# A fitted model's guesses for materials that may not exist (not simulated directly)

ScAl3 on top of AlGaSb2(110) by ML-r²SCAN with HSE06 band edges (remark: this method failed a lab check) -> electron barrier 0.37 eV
strontium antimonide (SrSb2) [C2/c] by ML-r²SCAN+rVV10 -> estimated band gap 0.00 eV
strontium silver phosphide (Sr2AgP) [R-3m], (21-31)-oriented surface, from the bulk band edges by ML-DFT (r2SCAN) -> ionization energy 3.16 eV
intermetallic TcRu3 [Pmma] by ML-DFT-PBEsol -> estimated band gap 0.00 eV
hexagonal Nb2GaC(0001)/bct In(110) interface by ML-r²SCAN+rVV10 (remark: this method failed a lab check) -> work of separation 3.02 J/m²
Fd-3m LaRu2(111) on Fd-3m Ca2Ta2O7(110) by ML-r²SCAN+rVV10 with HSE06 band edges (remark: this method failed a lab check) -> electron barrier 0.71 eV
copper cobalt fluoride (CuCoF3) [P-3m1] by ML-r²SCAN+U+rVV10 -> estimated band gap 0.99 eV
orthorhombic ruthenium sesquisilicide, Si-site Ti by ML-r²SCAN with HSE06 band edges (remark: further charges may be stable) -> transition level above valence band (0/-1) 0.91 eV